ML estimates for known or invented materials (not calculations)

Calculations on amorphous Al oxynitride with 49% N with ML-r²SCAN+rVV10 (remark: a learned potential made the glass) yield a mass density (ρ) of 3.07 g cm⁻³.
Calculations on Cd1 F4 H2 (space group Fddd) with ML-r²SCAN yield a low-frequency dielectric constant of 7.2.
Calculations on amorphous Ge39Te30Se18Si13 with ML-r²SCAN with HSE06's shift (remark: a learned potential made the glass; this method failed a lab check) yield a predicted band gap energy by the Tauc method of 0.67 eV.
Calculations on As1 Li1 O6 Te1 (space group P42nm) with ML-r²SCAN and r²SCAN+rVV10 yield a low-frequency dielectric constant of 11.4.